## orthorhombic AuSn5Se4 (Pmmm, orthorhombic)
ML-r2SCAN+rVV10 results
plasma frequency: 4.6 eV

## crystalline VWC2 deposited on a-Al2O3
ML-DFT-r2SCAN results
remark: a learned potential made the glass; this method failed a lab check
effective work function: 4.3 eV

## Mo(111)/single-layer WSSe (Se side down)
ML-r2SCAN+rVV10 with HSE06 band edges results
remark: this method failed a lab check
electron barrier: 0.8 eV

## amorphous N53P25Ta22 oxide
ML-r2SCAN with HSE06's shift results
remark: a learned potential made the glass; this method failed a lab check
estimated Tauc gap: 4.2 eV